Machine-learning estimates, not calculations

Calculations on Fm-3m YN(100) on Pbca ZnSb(100) with ML-r2SCAN+rVV10 yield a work of separation of 0.56 J/m².
Calculations on B2 ErMg(110)/orthorhombic NaAlF4(010) with ML-r2SCAN+rVV10 (remark: this method failed a lab check: work of separation) yield a work of separation of 0.93 J/m².
Calculations on monoclinic Ta2Te3(20-1)/hexagonal Zn(0001) with ML-r2SCAN+rVV10 yield a work of separation of 0.53 J/m².
With ML-r2SCAN+rVV10, we obtain for I4/mmm SrO2(001) on Fm-3m ScN(100) a work of separation of 0.72 J/m².
Calculations on P42/mnm RuO2(110) on P-421m BaS3(001) with ML-r2SCAN+rVV10 (remark: this method failed a lab check: work of separation) yield a work of separation of 1.28 J/m².
Calculations on cubic Ir3Ge7(100)/tetragonal MoSi2(001) with ML-r2SCAN+rVV10 yield a work of separation of 2.33 J/m².
Calculations on cubic SrS(100)/orthorhombic Rh2S3(100) with ML-r2SCAN+rVV10 yield a work of separation of 1.14 J/m².
Calculations on monoclinic Al2O3(100)/monoclinic Cu2GeSe3(010) with ML-r2SCAN+rVV10 yield a work of separation of 0.27 J/m².
With ML-r2SCAN+rVV10, we obtain for bcc V(100)/tetragonal Sn(101) a work of separation of 2.8 J/m².
With ML-r2SCAN+rVV10, we obtain for orthorhombic Sb2Se3(101)/tetragonal AgInS2(110) a work of separation of 0.34 J/m².
Calculations on tetragonal CuAlS2(101)/monoclinic HfZrO4(102) [ferroelectric hafnia (210)] with ML-r2SCAN+rVV10 yield a work of separation of 1.59 J/m².
Calculations on cubic MgAg(110)/cubic Ar(100) with ML-r2SCAN+rVV10 (remark: this method failed a lab check: work of separation) yield a work of separation of 0.17 J/m².